# Surrogate-model predictions for possibly hypothetical materials

Mn2CuO6 (P-31m) by ML-HSE06 -> estimated band gap 0.0 eV
Nb18Be17CsO36 (P-3) by ML-HSE06 -> estimated band gap 0.4 eV
AuAg5Al2Y8 (P4_222) by ML-HSE06 -> estimated band gap 0.0 eV
ordered In2Te2.5S0.5 (C2/m) by ML-HSE06 -> estimated band gap 0.0 eV